Learned estimates of DFT results (not first-principles results)

We ran ML-r²SCAN+rVV10 with HSE06 band edges on Pm-3m ThRh3(100) on P4/nmm SnO(001) (remark: this method failed a lab check) and found that its electron barrier is 0.04 eV. When Fm-3m Al(100) on I41/a CaWO4(001) is calculated with ML-r²SCAN+rVV10 with HSE06 band edges (remark: this method failed a lab check), the electron barrier is 0.53 eV. We ran ML-r²SCAN+rVV10 with HSE06 band edges on I4/mmm Pt2Si(100) on P63/mmc AgAlO2(10-10) (remark: this method failed a lab check) and found that its electron barrier is 1.02 eV. When P63/mmc Ti(0001) on P-1 HfZrO4(001) [baddeleyite (001)] is calculated with ML-r²SCAN+rVV10 with HSE06 band edges (remark: this method failed a lab check), the electron barrier is 0.83 eV. When hexagonal TaB2(10-12) on PbFCl-type LaSF(001) is calculated with ML-r²SCAN+rVV10 with HSE06 band edges (remark: this method failed a lab check), the electron barrier is -0.19 eV. We ran ML-r²SCAN+rVV10 with HSE06 band edges on β-MoTe2(001) on rhombohedral KLaTe2(10-14) (remark: this method failed a lab check) and found that its electron barrier is 1.65 eV. We ran ML-r²SCAN+rVV10 with HSE06 band edges on tetragonal MoSi2(001) on orthorhombic CaNb2O4(010) (remark: this method failed a lab check) and found that its electron barrier is 2.06 eV. We ran ML-r²SCAN+rVV10 with HSE06 band edges on tetragonal MnAl(101) on orthorhombic BeSiN2(010) (remark: this method failed a lab check) and found that its electron barrier is 3.27 eV.